Machine-learning estimates, not calculations

ML-r²SCAN+rVV10 predicts that orthorhombic Pd₃Te₂(010) deposited on α-Mg₃Sb₂(0001) (remark: this method failed a lab check: work of separation) has a work of separation of 1.45 J/m².
ML-r²SCAN+rVV10 gives orthorhombic ScGe₂(010) deposited on bcc Li(100) a work of separation of 2.34 J/m².
ML-r²SCAN+rVV10 predicts that Im-3m Cr(100) on Pm-3m KNiF3(100) (remark: this method failed a lab check: work of separation) has a work of separation of 0.97 J/m².
ML-r²SCAN+rVV10 gives orthorhombic Zn₂SnO₄(010) [spinel (110)] deposited on cubic ZnSe₂(110) a work of separation of 0.98 J/m².